Compound; Space group; System; Functional; Remark; Result
Mg₉Al₃Si₁₂Ni₃Pd; Cmmm, No. 65; -; ML-r2SCAN; -; formation energy -0.24 eV per atom
Pb3Ir5Te10; C2/m; -; ML-r2SCAN; -; shear modulus 33.0 GPa
Fd-3m YPt2(110) on P63/mmc BN(0001); -; -; ML-r2SCAN+rVV10 with HSE06 band edges; this method failed a lab check; electron barrier 2.11 eV
Ga₄HgAs₄Se(112̄0); R3m, No. 160; from the bulk band edges; ML-HSE06; -; ionization energy 5.34 eV
Rh3AgZn4; P4/mmm; Ag migration by the interstitial mechanism, path: the easiest; ML-r2SCAN on a learned potential's paths; -; migration barrier 0.19 eV
Al2Si2O5(OH)4; Cc; -; ML-r2SCAN+rVV10; without LO-TO splitting; highest zone-center phonon 3775 cm⁻¹
PrCsSe₂; Fd3̄m, No. 227; Ta incorporated on the Pr sublattice (Ta_Pr); ML-HSE06; "further charges may be stable; 4f levels left out"; transition level above valence band (+1/0) 1.88 eV
C2 Ni5Ge3(100) on Fm-3m SrO(100); -; -; ML-r2SCAN+rVV10 with HSE06 band edges; this method failed a lab check; electron barrier 1.90 eV
TiGe; Pnma; (211) surface; ML-r2SCAN+rVV10; -; work function 4.19 eV
β-Ga₂O₃(100) contacted by Yb₃Ge₅; -; -; ML-r2SCAN with HSE06 band edges; this method failed a lab check; electron barrier 0.15 eV
ZnSiP2; I-42d; P vacancy; ML-r2SCAN with HSE06 band edges; further charges may be stable; transition level above valence band (+1/0) 0.90 eV
PtCo₅(112̄3); R3̄m, No. 166; -; ML-BEEF-vdW, on RPBE's structures; -; adsorption energy of H by BEEF-vdW -0.40 eV
Mg2ZnTeS2; Cmc21; Te vacancy; ML-r2SCAN with HSE06 band edges; further charges may be stable; transition level above valence band (0/-1) 2.98 eV
AlF₃(011̄2) with a W(110) overlayer; -; -; ML-r2SCAN+rVV10; this method failed a lab check; work of separation 0.72 J/m²
V₂MnB₆O₁₂; P2₁2₁2₁, No. 19; -; ML-HSE06; -; electronic permittivity 3.13
a-SiAlSrOx (Si:Al:Sr = 50:44:6); -; -; ML-HSE06; a learned potential made the glass; estimated gap with tail states 5.62 eV
1L-PtTe₂/Nb(110); -; -; ML-r2SCAN+rVV10 with HSE06 band edges; this method failed a lab check; electron barrier 1.03 eV
Sn₄Pd₂BaS₆; Pbca, No. 61; S vacancy (V_S); ML-r2SCAN with HSE06 band edges; further charges may be stable; transition level above valence band (+1/0) 0.60 eV
Bi₂Sn₆I₃O₅F₅; Amm2, No. 38; -; ML-r2SCAN and HSE06; -; static dielectric constant 43.7
GaTaZr₉GeSb₂; P4/mmm, No. 123; -; ML-r2SCAN; -; plasma frequency 2.84 eV
NiAg35; P-6m2; (20-21) surface; ML-LDA; -; surface energy 1.23 J/m²
Rb2PbSi3O9; P63/m; -; ML-r2SCAN; -; static dielectric constant 7.6
HfZnN₂; I4₁/amd, No. 141; -; ML-r2SCAN; -; formation energy -1.07 eV per atom
InZnHf; P6₃/mmc, No. 194; -; ML-r2SCAN; -; plasma frequency 3.98 eV
Mn₉Zn₂O₁₃; P1̄, No. 2; -; ML-r2SCAN+U; -; hole mass 3.4 m_e
a-Ge–As–Te–Se (30 at.% Ge, 29 at.% As, 19 at.% Te and 22 at.% Se); -; -; ML-r2SCAN+rVV10; a learned potential made the glass; Young's modulus 25.9 GPa
1L-HfSe₂/Ta(111); -; -; ML-r2SCAN+rVV10; -; unrelaxed work of separation 1.89 J/m²
Pt3InTa; R-3m; -; ML-r2SCAN; -; plasma frequency 3.53 eV
Mg(0001) [P6₃/mmc]/Sm₂O₂S(0001) [P3̄m1] stack; -; -; ML-r2SCAN+rVV10; this method failed a lab check; work of separation 0.66 J/m²
a-Ca-Si-B-Y-O-N (cation ratio Ca:Si:B:Y = 40:31:23:6, N/(N+O) = 0.39); -; -; ML-r2SCAN+rVV10; a learned potential made the glass; density 2.91 g/cm³
YTi20Nb6N27; Amm2; -; ML-r2SCAN; -; estimated band gap 0.00 eV
BeGa2SnN4; Pmn21; (010) surface; ML-r2SCAN; -; ionization energy 5.80 eV